Estimates, from a fitted model

For each compound: ML-estimated melting point [K]; ML-estimated thermal conductivity [W/(m K)]; ML-estimated formation enthalpy [eV/atom]; ML-estimated highest phonon frequency [cm⁻¹]; ML-estimated shear modulus G [gigapascals]
C11Li8F3OSe: 870 2.94 -0.88 1719 17.8
YbSn10Ru2: 1019 5.1 -0.29 214 37.6
Mg2SnCl5Br: 673 0.90 -1.74 326 11.5
Y2Pd: 1339 3.71 -0.66 162 18.1
SiGa5: 428 33.9 0.00 290 27.6
DyAs3Cl12: 377 0.63 -1.20 393 6.1
Cr3Sn4: 1056 3.04 -0.02 231 39.2
DyH2Br3Cl2: 459 0.91 -1.42 1659 6.4
BaCo5: 1330 13.4 0.07 278 34.1
AsIn2: 670 14.3 -0.13 164 20.2
Tb2Cd3Si5: 1213 16.5 -0.34 369 42.4
AgSbSe3: 756 0.491 -0.17 215 14.3
Cs0.37Rb1.63: 323 31.8 -0.01 131 0.81
Cr6Si: 1881 9.4 -0.13 423 133
SnMo2 (#194): 1881 20.9 0.06 280 87
Cs2TeO4: 1038 1.21 -1.65 818 10.4